Learned estimates of DFT results for real and hypothetical materials:

* orthorhombic BeGaSiAgSnP$_{6}$ (P2$_{1}$2$_{1}$2$_{1}$): ML-r²SCANh E$_{form}$ -0.2 eV/atom
* monoclinic Sr$_{7}$Cu$_{8}$NiO$_{16}$ (Cm): ML-r²SCAN+U E$_{form}$ -1.8 eV/atom